AlMoP in I4$_1$/amd | ML-r2SCAN | shear modulus: 131 GPa
V$_6$Al$_3$Sc$_9$Y$_3$C$_{11}$ in P4/mmm | ML-r2SCAN | shear modulus: 94 GPa
trigonal Ho3PdGa5O14 in No. 150 | ML-r2SCAN | shear modulus: 55 GPa
Al$_2$Cs$_3$F$_9$ in P6$_3$/mmc | ML-r2SCAN+U | shear modulus: 12.2 GPa
Cs6InLuTa8W8O48 in P1 | ML-r2SCAN+U | shear modulus: 38.6 GPa
Ni$_5$MgAs$_4$ in Pmmn | ML-r2SCAN+rVV10 | shear modulus: 40.5 GPa
RhCrAs$_2$ in Pmc2$_1$ | ML-r2SCAN | shear modulus: 65 GPa
Ti2NbO6 in C2/m | ML-r2SCAN+U | shear modulus: 103 GPa
MoY$_2$Ba$_3$O$_9$ in P$\bar{3}$m1 | ML-r2SCAN | shear modulus: 70 GPa
Mg3AlPdPt4Au in Fd-3m | ML-r2SCAN | shear modulus: 48.0 GPa
PdCoTiZr in P4mm | ML-r2SCAN | shear modulus: 48.8 GPa
AgAs$_2$O$_6$ in Cmmm | ML-r2SCAN | shear modulus: 67 GPa